Surrogate-model predictions

[ML-predicted r2SCAN+rVV10] SrMg(100) on LiI(110) (remark: this method failed a lab check: work of separation): work per unit area to separate the interface into two free surfaces = 0.49 J/m2